Neural-network predictions for known or invented materials

ML-DFT (r2SCAN) predicts that the (101̄4) face of rubidium americium oxide RbAmO₂ [R3̄m, rhombohedral] (from the bulk band edges) has a valence band maximum below the vacuum level of 2.42 eV.
ML-hybrid DFT (HSE06) gives the (022̄1) Al₇P₅Se₃ surface [P3m1, trigonal] (from the bulk band edges) a valence band maximum below the vacuum level of 6.08 eV.
ML-hybrid DFT (HSE06) predicts that the (100) surface of K2TiOSe2 [C2/m] (from the bulk band edges) has a valence band maximum below the vacuum level of 4.56 eV.
ML-DFT (r2SCAN) predicts that the (001) face of CuInK₂ intermetallic [I4̄2d, tetragonal] (from the bulk band edges) has a valence band maximum below the vacuum level of 2.38 eV.
ML-r²SCAN+U predicts that the (010) CoSbO₄ surface [Cmmm, orthorhombic] (from the bulk band edges) has a valence band maximum below the vacuum level of 7.95 eV.
ML-DFT (r2SCAN) predicts that the (011̄2) ScCu₃Ge₂O₁₀ surface [P3̄m1, trigonal] (from the bulk band edges) has a valence band maximum below the vacuum level of 7.13 eV.
ML-r²SCAN+rVV10 gives the (001) Si₄H₇P₈NaO₃ surface [P1̄, triclinic] (from the bulk band edges) a valence band maximum below the vacuum level of 5.32 eV.
ML-r²SCAN+rVV10 predicts that the (001) Y₂OSe₂ surface [P4/nmm, tetragonal] (from the bulk band edges) has a valence band maximum below the vacuum level of 6.04 eV.
ML-hybrid DFT (HSE06) predicts that the (101̄1) scandium oxyfluoride surface [R3̄m, rhombohedral] (from the bulk band edges) has a valence band maximum below the vacuum level of 8.86 eV.
ML-hybrid DFT (HSE06) predicts that the (021) La₂Se₅O₁₃ surface [P1̄, triclinic] (from the bulk band edges) has a valence band maximum below the vacuum level of 7.25 eV.
ML-hybrid DFT (HSE06) gives the (100) face of gadolinium terbium oxide GdTbO₃ [Pnma, orthorhombic] (from the bulk band edges) (remark: 4f levels left out) a valence band maximum below the vacuum level of 6.47 eV.
ML-hybrid DFT (HSE06) predicts that the (001) SrAl₂GeO₃N₂ surface [P2₁2₁2₁, orthorhombic] (from the bulk band edges) has a valence band maximum below the vacuum level of 6.01 eV.
ML-DFT (r2SCAN) gives the (01-1) surface of La4Hf3O12 [P-1] (from the bulk band edges) a valence band maximum below the vacuum level of 6.01 eV.
ML-hybrid DFT (HSE06) predicts that the (213̄0) hexagonal perovskite rubidium nickel chloride surface (from the bulk band edges) has a valence band maximum below the vacuum level of 7.68 eV.
ML-DFT (r2SCAN) gives the (101) face of strontium platinum oxide SrPtO₃ [P2₁/m, monoclinic] (from the bulk band edges) a valence band maximum below the vacuum level of 4.79 eV.
ML-DFT (r2SCAN) predicts that the (114) face of francium copper cobalt sulfide FrCuCoS₂ [I4̄m2, tetragonal] (from the bulk band edges) has a valence band maximum below the vacuum level of 3.76 eV.